Machine-learning estimates for materials that may not exist (not calculations).

| Compound | Space group | System | Method | Remark | Result |
|---|---|---|---|---|---|
| monoclinic La4N2Se3 | C2/c, no. 15 | I-on-Se substitution (ISe), at the defect's most favorable μ limit | ML-r²SCAN+rVV10 with HSE06 band edges | further charges may be stable | midgap formation energy -0.68 eV |
| amorphous silicon-tellurium-selenium (30 at.% Si, 13 at.% Te and 57 at.% Se) | - | - | ML-DFT-r2SCAN | a learned potential made the glass | static relative permittivity 6.52 |